Machine-learning estimates for possibly hypothetical materials.

With ML-HSE06, we obtain for CuGa2Si2N5 (Cc) an estimated band gap of 2.73 eV.

Calculations on Fr3RbW2S8 (P-3m1) with ML-HSE06 yield an estimated band gap of 3.17 eV.

With ML-HSE06, we obtain for Rb3GdBr6 (P21/c) an estimated band gap of 5.48 eV.

Calculations on Sr2NiCoSi4O12 (C2) with ML-HSE06 yield an estimated band gap of 4.72 eV.

Calculations on K2Ti3O6(O2) (P1) with ML-HSE06 yield an estimated band gap of 4.12 eV.

With ML-HSE06, we obtain for Co(VO)2(TaO4)2·4H2O (P-1) an estimated band gap of 3.47 eV.

Calculations on N8H7BrO3 (C2/c) with ML-HSE06 yield an estimated band gap of 4.31 eV.

Calculations on Mn12H12N2O7 (P21212) with ML-HSE06 yield an estimated band gap of 2.42 eV.

Calculations on GaSn10Ge4SbO32 (P1) with ML-HSE06 yield an estimated band gap of 2.84 eV.

With ML-DD-r2SCANH with spin-orbit coupling, we obtain for LiZn2Ga3Te3S2 (Cm) an estimated band gap of 1.87 eV.

With ML-HSE06, we obtain for K2TlRbCl6 (P21) an estimated band gap of 3.66 eV.

With ML-HSE06, we obtain for Ca2Al2Se2O3 (P1) an estimated band gap of 3.96 eV.

Calculations on Sb4TeS5 (P21/c) with ML-G0W0 with spin-orbit coupling yield an estimated band gap of 1.50 eV.

Calculations on Ta2Nb4ZnCd2N12 (C2/c) with ML-GW (G₀W₀@HSE06) yield an estimated band gap of 2.08 eV.

Calculations on C3H5N5O6 (P-1) with ML-HSE06 yield an estimated band gap of 3.49 eV.

Calculations on BiTiNbO6 (Pna21) with ML-HSE06 yield an estimated band gap of 3.77 eV.

With ML-evGW0, we obtain for Ba2AlCrTe5 (Cmc21) an estimated band gap of 1.30 eV.

Calculations on KCaAsS4 (P21/m) with ML-HSE06 yield an estimated band gap of 2.98 eV.

With ML-HSE06, we obtain for La3GeB2Sb3Pt10 (P-4m2) an estimated band gap of 0.00 eV.

With ML-HSE06, we obtain for Li2MgPaS4 (I-4m2) an estimated band gap of 1.52 eV.

Calculations on Zr2OsPdSb2 (I-42d) with ML-HSE06 yield an estimated band gap of 1.31 eV.

Calculations on Cs6RbLuSCl8 (P31) with ML-HSE06 yield an estimated band gap of 4.46 eV.

Calculations on K2WBr4F2 (C2/m) with ML-HSE06 yield an estimated band gap of 1.87 eV.

Calculations on ThPtSn (F-43m) with ML-DD-r2SCANH with spin-orbit coupling yield an estimated band gap of 0.75 eV.

Calculations on BaIrCuGa2 (R-3m) with ML-HSE06 yield an estimated band gap of 0.00 eV.

With ML-DD-RSH-CAM with spin-orbit coupling, we obtain for BaZn3Se4 (P-43m) an estimated band gap of 2.53 eV.

With ML-HSE06, we obtain for TiOs2O6 (P-3m1) an estimated band gap of 0.28 eV.

Calculations on K3Na3CrNi3H15 (P-4) with ML-HSEsol yield an estimated band gap of 2.92 eV.

With ML-HSE06, we obtain for Cs2LiMnS4 (Fddd) an estimated band gap of 1.68 eV.

With ML-HSE06, we obtain for Ba3ZnTiWO9 (P63mc) an estimated band gap of 4.44 eV.

Calculations on BC2As (I-42d) with ML-HSE06 yield an estimated band gap of 2.31 eV.

Calculations on K3MgVAs4O14 (P212121) with ML-DD-r2SCANH with spin-orbit coupling yield an estimated band gap of 5.25 eV.